C$_{14}$H$_{16}$BrNO$_{4}$ in P2$_{1}$ was studied in ML-r2SCAN+rVV10, where its hole effective mass m$_{h}$* equals 10.7 m0.

P$_{44}$Ni$_{41}$B$_{15}$ glass was studied in ML-r2SCAN (remark: a learned potential made the glass), where its energy of formation equals -0.14 eV per atom.